Neural-network predictions for known or invented materials (not first-principles results)

Ni4CoSc5 (P4/mmm) by ML-DFT (r2SCAN) => imaginary part of the dielectric constant due to interband transitions at 5 eV 10.6
ZnPd2Mg6 (P-3m1) by ML-DFT (r2SCAN) => imaginary part of the dielectric constant due to interband transitions at 5 eV 2.75
Au6Cu5Hf (Immm) by ML-DFT (r2SCAN) => imaginary part of the dielectric constant due to interband transitions at 5 eV 6.14
Ac2Ge2PPd8Au (P2/m) by ML-DFT (r2SCAN) => imaginary part of the dielectric constant due to interband transitions at 5 eV 6.64
Sn8CoCa4 (Pmm2) by ML-DFT (r2SCAN) => imaginary part of the dielectric constant due to interband transitions at 5 eV 5.84
Bi4La5Sb (I4/m) by ML-r2SCAN+rVV10 => imaginary part of the dielectric constant due to interband transitions at 5 eV 9.3
NbBaS5 (Cmcm) by ML-r2SCAN+rVV10 => imaginary part of the dielectric constant due to interband transitions at 5 eV 6.77
Co5HoS (P4/mmm) by ML-DFT (r2SCAN) => imaginary part of the dielectric constant due to interband transitions at 5 eV 7.39
IrMgAs (P6_3/mmc) by ML-DFT (r2SCAN) => imaginary part of the dielectric constant due to interband transitions at 5 eV 8.7
YSc2Ga6 (P6/mmm) by ML-DFT (r2SCAN) => imaginary part of the dielectric constant due to interband transitions at 5 eV 10.1
Rh3GaTi4 (P6_3/mmc) by ML-DFT (r2SCAN) => imaginary part of the dielectric constant due to interband transitions at 5 eV 11.5
NiSn2Ge4Pd6 (P2_1/m) by ML-DFT (r2SCAN) => imaginary part of the dielectric constant due to interband transitions at 5 eV 8.23